Learned estimates of DFT results (not first-principles results):

Within ML-DFT (r2SCAN), the amorphous HfO2–Lu3Rh interface (remark: a learned potential made the glass) is found to have a work of separation W_sep without relaxation of 3.68 J/m2. Within ML-DFT (r2SCAN), the amorphous Al2O3–crystalline Hf3Ti interface, interfacial oxygen 2 nm⁻² (remark: a learned potential made the glass) is found to have a work of separation W_sep without relaxation of 3.51 J/m2. Within ML-DFT (r2SCAN), the amorphous Al2O3–Sc3Be interface (remark: a learned potential made the glass) is found to have a work of separation W_sep without relaxation of 4.33 J/m2. the amorphous HfO2–crystalline Pb3Nb interface was studied in ML-DFT (r2SCAN) (remark: a learned potential made the glass), where its work of separation W_sep without relaxation equals 0.64 J/m2. the amorphous HfSiO4–YPt interface was studied in ML-DFT (r2SCAN) (remark: a learned potential made the glass), where its work of separation W_sep without relaxation equals 1.96 J/m2. the amorphous HfSiO4–W3Hf interface was studied in ML-DFT (r2SCAN) (remark: a learned potential made the glass), where its work of separation W_sep without relaxation equals 2.32 J/m2. Within ML-DFT (r2SCAN), crystalline MoTaC2 on amorphous SiO2 (remark: a learned potential made the glass) is found to have a work of separation W_sep without relaxation of 0.76 J/m2. Within ML-DFT (r2SCAN), the amorphous HfO2–crystalline VWC2 interface, interfacial oxygen 2 nm⁻² (remark: a learned potential made the glass) is found to have a work of separation W_sep without relaxation of 2.62 J/m2. the amorphous Al2O3–GaRu interface, interfacial oxygen 2 nm⁻² was studied in ML-DFT (r2SCAN) (remark: a learned potential made the glass), where its work of separation W_sep without relaxation equals 1.60 J/m2. Within ML-DFT (r2SCAN), the amorphous ZrO2–Bi3Ta interface (remark: a learned potential made the glass) is found to have a work of separation W_sep without relaxation of 0.28 J/m2. Within ML-DFT (r2SCAN), the amorphous HfO2–crystalline Cr3Pt interface, interfacial oxygen 4.5 nm⁻² (remark: a learned potential made the glass) is found to have a work of separation W_sep without relaxation of 2.73 J/m2. Within ML-DFT (r2SCAN), the amorphous ZrO2–largely disordered BePt interface, interfacial oxygen 7 nm⁻² (remark: a learned potential made the glass) is found to have a work of separation W_sep without relaxation of 4.21 J/m2. Within ML-DFT (r2SCAN), the amorphous Al2O3–MoSc interface (remark: a learned potential made the glass) is found to have a work of separation W_sep without relaxation of 3.77 J/m2. Within ML-DFT (r2SCAN), the amorphous SiO2–Sr3Au interface (remark: a learned potential made the glass) is found to have a work of separation W_sep without relaxation of 2.56 J/m2. Within ML-DFT (r2SCAN), the amorphous ZrO2–Ta3La interface (remark: a learned potential made the glass) is found to have a work of separation W_sep without relaxation of 2.95 J/m2. the amorphous HfO2–AgOs interface was studied in ML-DFT (r2SCAN) (remark: a learned potential made the glass), where its work of separation W_sep without relaxation equals 0.68 J/m2. Within ML-DFT (r2SCAN), the amorphous Al2O3–Ru3La interface, interfacial oxygen 4.5 nm⁻² (remark: a learned potential made the glass) is found to have a work of separation W_sep without relaxation of 2.43 J/m2. the amorphous HfO2–crystalline NbWC2 interface was studied in ML-DFT (r2SCAN) (remark: a learned potential made the glass), where its work of separation W_sep without relaxation equals 1.55 J/m2. the amorphous HfO2–Au3Mn interface, interfacial oxygen 4.5 nm⁻² was studied in ML-DFT (r2SCAN) (remark: a learned potential made the glass), where its work of separation W_sep without relaxation equals 2.85 J/m2. crystalline AlTc on amorphous Al2O3 with 7 O/nm² between them was studied in ML-DFT (r2SCAN) (remark: a learned potential made the glass), where its work of separation W_sep without relaxation equals 2.46 J/m2. the amorphous HfO2–Bi3Sr interface was studied in ML-DFT (r2SCAN) (remark: a learned potential made the glass), where its work of separation W_sep without relaxation equals 1.45 J/m2. the amorphous Al2O3–largely disordered HfRu interface, interfacial oxygen 7 nm⁻² was studied in ML-DFT (r2SCAN) (remark: a learned potential made the glass), where its work of separation W_sep without relaxation equals 3.36 J/m2. the amorphous Al2O3–Nb3Mo interface was studied in ML-DFT (r2SCAN) (remark: a learned potential made the glass), where its work of separation W_sep without relaxation equals 2.71 J/m2. the amorphous Al2O3–W3Au interface, interfacial oxygen 7 nm⁻² was studied in ML-DFT (r2SCAN) (remark: a learned potential made the glass), where its work of separation W_sep without relaxation equals 1.88 J/m2.